Surrogate-model predictions

Os(0001) on Ti-ended PbTiO3(100) (tetragonal perovskite structure) by ML-r2SCAN+rVV10 (remark: this method failed a lab check: a work of adhesion's change between two substrates) -> ideal work of separation 2 J/m²